A machine-learned model estimated all of the following values to approximate the stated functional; they are not calculations or measurements. Some random noise has been added.

Using ML-HSE, we find that the association energy (neutral pair from neutral constituents, isolated defects minus complex) for Br on N's site next to Sn on B's site in h-BN (P63/mmc) is 5.0 eV.
For reference, the ML-HSE binding energy Eb for neutral defects (energy released on pairing) for a complex of a Cr atom occupying a B lattice site and a Ba atom occupying a B lattice site in c-BN is 0.5 eV.
Note on the (Fe<sub>B</sub>–N<sub>i</sub>) defect complex in hexagonal BN: binding energy E<sub>b</sub> (neutral pair from neutral constituents, energy cost of separating the pair) with ML-HSE is 1.48 eV.
The ML-HSE binding energy (positive if they attract) (between neutral defects) for Sr on Hf's site next to interstitial Pt in HfSiO4 (I41/amd) is 6.40 eV.
Entry for the vacancy-Na pair (V_C–Na_i) in 3C-SiC (F-43m): ML-HSE binding energy (energy released on pairing) for neutral defects = 3.6 eV.
The value we adopt for the ML-HSE binding energy of the complex (> 0 is attractive) for neutral pair from neutral constituents of P on O's site next to P on O's site in HfO2 (Pca21) is 1.0 eV.
In the case of a vacancy–scandium defect pair (V_O–Sc_Zn) in wurtzite zinc(II) oxide, the binding energy (positive if they attract) (between neutral defects) from ML-HSE is -0.12 eV.
The binding energy (positive if they attract) (between neutral defects) that ML-HSE assigns to Ag in an interstitial position neighboring a substitutional Ti impurity at the Ga site (Ag_i–Ti_Ga) in zinc-blende GaAs is 0.6 eV.
Note on a pair made of a Te-for-O substitution and a Si-for-O substitution in beta-gallium oxide: binding energy of the complex (neutral pair from neutral constituents, energy released on pairing) with ML-HSE is -0.68 eV.
